A fitted model's guesses for known or invented materials (not first-principles results).

We ran ML-r2SCAN on RhSi3 (Cmcm) and found that its density is 5.16 g/cm3. We ran ML-r2SCAN on Ti3Zr8GeC12 (F-43m, cubic) and found that its density is 6.12 g/cm3. We ran ML-r2SCAN on MgTa2Al3Si3Ir4 (P1, triclinic) and found that its density is 11.1 g/cm3. We ran ML-r²SCAN+U on C12H8CaN2O6 (R3m) and found that its density is 1.69 g/cm3. When Zr2Ge3Te (Cmc21, orthorhombic) is calculated with ML-r2SCAN, the density is 7.10 g/cm3. We ran ML-r²SCAN+rVV10 on Li3Se4 (P3121) and found that its density is 3.88 g/cm3. When NpFeBa2O6 (Fm-3m, cubic) is calculated with ML-r2SCAN, the density is 7.62 g/cm3. We ran ML-r2SCAN on Ni4MnV (C2/m, monoclinic) and found that its density is 8.43 g/cm3. We ran ML-r²SCAN+rVV10 on Nb4Sr5O15 (P-3m1, trigonal) and found that its density is 5.53 g/cm3. When C7H5Cl2O2Pa (P21/m, monoclinic) is calculated with ML-r²SCAN+rVV10, the density is 3.12 g/cm3. When Ag6Ni2Ga4AcRb6 (I4/mmm, tetragonal) is calculated with ML-r2SCAN, the density is 4.91 g/cm3. When BaZnB2O5 (C2) is calculated with ML-r2SCAN, the density is 4.28 g/cm3. We ran ML-r²SCAN+U on Zn2PbRb3F9 (P-3m1, trigonal) and found that its density is 5.32 g/cm3. We ran ML-r²SCAN+rVV10 on O26H22CaP12 (P-1, triclinic) and found that its density is 2.02 g/cm3. We ran ML-r²SCAN+rVV10 on Mg6Bi3O (Cmc21) and found that its density is 5.37 g/cm3. We ran ML-r2SCAN on Cs2H6TeO6I2 (P21/c) and found that its density is 3.82 g/cm3.